Machine-learning estimates for real and hypothetical materials (not simulated directly):

crystal  method  remark  average number of nearest neighbors per cation
a-Sn–Zr–Ga–O (18.7 at.% Sn, 10.9 at.% Zr, 4.4 at.% Ga and 65.9 at.% O)  ML-r²SCAN+rVV10  a learned potential made the glass  5.94
a-Ti–Si–B–Al–O (13.1 at.% Ti, 9.9 at.% Si, 8.1 at.% B, 4.2 at.% Al and 64.6 at.% O)  ML-r²SCAN+rVV10  a learned potential made the glass  4.20
a-Ge–Pb–Nb–Bi–O (16.4 at.% Ge, 8.5 at.% Pb, 7.1 at.% Nb, 3.6 at.% Bi and 64.4 at.% O)  ML-r²SCAN+rVV10  a learned potential made the glass  4.95
amorphous Ca52Al48 oxide  ML-r²SCAN+rVV10  a learned potential made the glass  5.01